Machine-learning estimates, not calculations

formula, functional, remark, result
Fm-3m Cu(100) on P-3m1 BaMg2Bi2(0001), ML-estimated r2SCAN+rVV10, this method failed a lab check: work of separation, work of separation per unit area 1.56 J m⁻²
Sr(10-10) [P6_3/mmc]/GdTaO4(11-1) [P2/c] interface, ML-estimated r2SCAN+rVV10, this method failed a lab check: work of separation, work of separation per unit area 1.14 J m⁻²
IrO2(100) [P4_2/mnm]/ZrSe3(001) [P2_1/m] interface, ML-estimated r2SCAN+rVV10, this method failed a lab check: work of separation, work of separation per unit area 0.59 J m⁻²
Ti(0001) coating on NbB(010), ML-estimated r2SCAN+rVV10, "this method has passed no lab check, and failed one on pairs that react", interface separation energy 4.64 J m⁻²